Estimated by a model fitted to DFT

ML-estimated r2SCAN+rVV10 predicts that CdAs2O6 (10-10) on top of Pb3O4 (100) has an interfacial work of separation of 0.7 J/m². ML-estimated r2SCAN+rVV10 predicts that Tb (0001) on top of W5Si3 (100) has an interfacial work of separation of 3.6 J/m². ML-estimated r2SCAN+rVV10 predicts that LiGa (111) on top of ScB12 (100) has an interfacial work of separation of 2.2 J/m². ML-estimated r2SCAN+rVV10 gives InAs (100) on top of Ba2CaWO6 (001) an interfacial work of separation of 1.3 J/m². ML-estimated r2SCAN+rVV10 gives Fm-3m Cu(110) on P43212 Y2Ge2O7(100) (remark: this method failed a lab check: work of separation) an interfacial work of separation of 1 J/m². ML-estimated r2SCAN+rVV10 predicts that V5Si3 (100) on top of HfH2 (112) has an interfacial work of separation of 3.3 J/m². ML-estimated r2SCAN+rVV10 gives Y3TaO7 (100) on top of Rb2TeCl6 (110) an interfacial work of separation of 0.8 J/m². ML-estimated r2SCAN+rVV10 gives AlF3 (10−10) with a Tl (0001) overlayer (remark: this method failed a lab check: a work of adhesion's change between two substrates) an interfacial work of separation of 0.3 J/m². ML-estimated r2SCAN+rVV10 predicts that TaC (100) on top of LiZn (111) has an interfacial work of separation of 1.5 J/m². ML-estimated r2SCAN+rVV10 predicts that Im-3m Fe(110) on Fm-3m Rh(100) has an interfacial work of separation of 5.2 J/m². ML-estimated r2SCAN+rVV10 predicts that P-6m2 TaN(10-11) on C2/m Pt3Si(10-1) has an interfacial work of separation of 4.5 J/m². ML-estimated r2SCAN+rVV10 predicts that Ta2Ni (110) on top of Y6WO12 (11-20) (remark: this method failed a lab check: work of separation) has an interfacial work of separation of 2.3 J/m². ML-estimated r2SCAN+rVV10 predicts that P4/mmm TaRu(101) on P6222 CrSi2(10-10) (remark: this method failed a lab check: work of separation) has an interfacial work of separation of 4.7 J/m². ML-estimated r2SCAN+rVV10 predicts that Nb4O5 (100) on top of Ta (100) has an interfacial work of separation of 4.3 J/m². ML-estimated r2SCAN+rVV10 predicts that Ibam Ti6Ge5(011) on Pm-3m NiAl(110) has an interfacial work of separation of 3 J/m². ML-estimated r2SCAN+rVV10 predicts that MgB9N (0001) on top of SrMg2Sb2 (0001) has an interfacial work of separation of 0.9 J/m².